Machine-learning estimates, not calculations

ceria (CeO2), complex formed by nickel in an interstitial position and potassium in an interstitial position by ML-estimated hybrid DFT (HSE06) (remark: shallow levels aren't counted) -> double donor level (2+/+) below Ec 1.16 eV
monoclinic HfO2 (space group P21/c), P on O's site next to a vacancy of Hf by estimated hybrid DFT (HSE06) (remark: shallow levels aren't counted) -> transition level (3−/5−) below Ec 1.74 eV
argutite (GeO2), complex formed by silicon at the oxygen position and beryllium at the germanium position by ML-estimated hybrid DFT (HSE06) (remark: shallow levels aren't counted) -> transition level (2+/0) below Ec 1.19 eV
hexagonal La2O3, complex formed by tungsten at the lanthanum position and indium at the lanthanum position by ML-estimated hybrid DFT (HSE06) (remark: shallow levels aren't counted) -> double donor level (2+/+) below Ec 2.3 eV
monoclinic ZrO2 (space group No. 14), complex formed by hydrogen in an interstitial position and phosphorus at the oxygen position by estimated hybrid DFT (HSE06) (remark: shallow levels aren't counted) -> transition level (8+/6+) below Ec 4.06 eV
monoclinic ordered Hf0.5Zr0.5O2 (space group No. 7), complex formed by phosphorus at the hafnium position and silver at the zirconium position, an ordered alloy by ML-hybrid DFT (HSE06) (remark: shallow levels aren't counted) -> transition level (4−/6−) below Ec 0.19 eV
wurtzite GaN (space group No. 186), complex formed by fluorine in an interstitial position and strontium at the gallium position by ML-hybrid DFT (HSE06) (remark: shallow levels aren't counted) -> donor level (+/0) below Ec 2.83 eV
α-quartz SiO2 (space group P3221), Cu on Si's site next to Sc on Si's site by estimated hybrid DFT (HSE06) (remark: shallow levels aren't counted) -> donor level (+/0) below Ec 7.43 eV
MgO (space group Fm-3m), Lu on Mg's site next to interstitial Li by ML-predicted hybrid DFT (HSE06) (remark: shallow levels aren't counted) -> double donor level (2+/+) below Ec 0.68 eV
β-Ga2O3 (space group C2/m), O on Ga's site next to interstitial Cu by ML-hybrid DFT (HSE06) (remark: shallow levels aren't counted) -> donor level (+/0) below Ec 1.9 eV
zinc-blende GaP (space group F-43m), interstitial F next to interstitial Fe by surrogate hybrid DFT (HSE06) (remark: shallow levels aren't counted) -> donor level (+/0) below Ec 2.14 eV
rhombohedral LaAlO3 (space group R-3c), I on O's site next to interstitial O by ML-hybrid DFT (HSE06) (remark: shallow levels aren't counted) -> transition level (3+/+) below Ec 4.48 eV
β-Si3N4, complex formed by a silicon vacancy defect and gallium at the silicon position by ML-hybrid DFT (HSE06) (remark: shallow levels aren't counted) -> transition level (4−/5−) below Ec 1.84 eV
orthorhombic Si2N2O (space group No. 36), complex formed by tungsten at the silicon position and magnesium at the silicon position by surrogate hybrid DFT (HSE06) (remark: shallow levels aren't counted) -> donor level (+/0) below Ec 5.74 eV